## V$_{2}$S [P4/nmm]
ML-r2SCAN+rVV10 results
ΔH$_{f}$: -0.77 eV per atom